A machine-learned model estimated all of the following values to approximate the stated functional; they are not calculations or measurements. Some random noise has been added.

ML-predicted r2SCAN puts the dopant segregation energy (best interface site relative to the semiconductor interior, negative if the interface is preferred) for the Te_Si substitutional defect at the interface that Si(001) forms with Ta2Si (remark: an idealized interface) at -1.2 eV.
We report the ML-predicted HSE06 total cluster binding energy for a vacancy decorated with two Be and one Sn on adjacent substitutional sites in germanium (remark: all defects neutral) as 2.0 eV.
As for the YIr/Si(001) interface with one H atom in an interstitial position (remark: an idealized interface), the segregation energy (energy change on moving the dopant from inside the semiconductor to its most stable interface site) with ML-predicted r2SCAN comes out at -1.9 eV.
Q: What is the ML-predicted r2SCAN segregation energy (dopant energy at the best interface site minus that inside the semiconductor) for an interface between YSe (relaxed from COD 1538958) and Si(001) containing Al at an interstitial site (remark: an idealized interface)? A: about -2.3 eV.
Turning to Ti-ended 312 MAX-type Ti3SiC2(0001) covered first with 5.3e14 S atoms per square centimetre and then with Rh(111) (remark: this method has passed no lab check, and failed one on pairs that react), the ML-predicted r2SCAN+rVV10 work of separation amounts to about 2.04 J/m2.
The ML-predicted r2SCAN prediction for the segregation energy (minimum dopant energy over interface sites minus its energy within the semiconductor) of the Ta (bcc)/Si(110) interface with Ge substituting for Si (remark: an idealized interface) is -0.18 eV.
The short answer is that the ML-predicted r2SCAN relaxed interfacial work of separation for Mo(110)/orthorhombic perovskite-type LaScO3(010) with 10.7 F atoms per square nanometre between film and substrate (remark: not checked against measurements) is about 1.5 J/m2.
Note on one Hf atom in an interstitial position immediately neighbouring substitutional Sc on the Ga site in GaP (F-43m): neutral-pair binding energy (positive when the pair is more stable than its separate neutral parts) with ML-predicted HSE06 is about 0.7 eV.
Note on an interface between BaSi and Si(001) containing Ta at an interstitial site (remark: an idealized interface): minimum segregation energy (interface minus semiconductor interior, at the most favourable site) with ML-predicted r2SCAN is -1.3 eV.
Estimated pair binding strength (energy by which the neutral pair lies below its separate neutral constituents) for Al at a site normally held by Si and a single Ta interstitial side by side in ZrSiO4 (I41/amd) (ML-predicted HSE06): about 5.9 eV.
The ML-predicted r2SCAN+rVV10 result for the work of separation of an overlayer of TiAl(101) on Al-ended 211 MAX-type Ti2AlN(0001) with 8.4 atoms of Mn per square nanometre at the buried interface (remark: this method has passed no lab check, and failed one on pairs that react) is about 3.5 J/m2.
